Approximate values from a learned model for known or invented materials.

Zr4GeW2N5 (#194) | ML-r2SCAN meta-GGA | average linear thermal expansion coefficient at 300 K: 7.0 10⁻⁶/K
NbZn4 (#63) | ML-r2SCAN meta-GGA | predicted bandgap: 0.00 eV
Ac2SiO5 (C2/c) | ML-r2SCAN, quasi-harmonic to first order | mean linear thermal expansion coefficient at 300 K from r2SCAN: 6.4 10⁻⁶/K
Cr3Ni3Pd (C2/m) | ML-r2SCAN meta-GGA | free-carrier plasma frequency: 2.18 eV
melt-quenched amorphous LaGeS (atomic ratio La:Ge:S = 6:30:64) | ML-r2SCAN with HSE06's shift (remark: a learned potential made the glass; this method failed a lab check) | predicted E_Tauc: 2.43 eV
junction between β-AlGa0.5In0.5O3 and β-Al1.25In0.25Ga0.5O3 (substrate: β-Al0.5Ga1.5O3(−201)) | an ML model of a dielectric-dependent hybrid+SOC (remark: this method failed a lab check) | ΔEc (β-Al1.25In0.25Ga0.5O3 relative to β-AlIn0.5Ga0.5O3): 0.52 eV
Ag16Be8TiSi7Se32(1 1 0) (#82) | ML-r2SCAN meta-GGA | surface energy per unit area: 0.41 J/m2
ZrTaSe2 (#7) | ML-r2SCAN meta-GGA | free-carrier plasma frequency: 2.14 eV
MgSc2ZnTe3S2 (#14) | ML-HSEsol (remark: without LO-TO splitting) | highest Γ-point phonon frequency: 359 cm-1
Rb4Ba3Cd3Sn7S22 (#15) | ML-r2SCAN+rVV10, averaged at 300 K | average hole effective mass: 4.0 m0
junction between AgTaO3 and Na0.5K0.5NbO3 (substrate: Ba0.5Ca0.5Hf0.75Ge0.25O3(001)) | an ML model of a dielectric-dependent hybrid+SOC (remark: this method failed a lab check) | ΔEc (K0.5Na0.5NbO3 relative to AgTaO3): -0.66 eV
W(110) on NaCl(110) (rock salt structure) | ML-r2SCAN+rVV10 (remark: this method failed a lab check) | work of interfacial separation per unit area: 0.63 J/m2
Sr6HfO8 (#166) | an ML model of an optimally tuned hybrid with spin-orbit coupling | predicted bandgap: 6.19 eV
W5Si3 contact on 6H-SiC(0001) | ML-r2SCAN with HSE06 band edges (remark: this method failed a lab check) | Schottky barrier Φn: 1.14 eV
Sc4HfN5 (#139) | ML-r2SCAN meta-GGA (remark: without LO-TO splitting) | highest Γ-point phonon frequency: 614 cm-1
Y12Ni5Sn (Immm) | ML-r2SCAN meta-GGA | formation energy from the elements: -0.34 eV per atom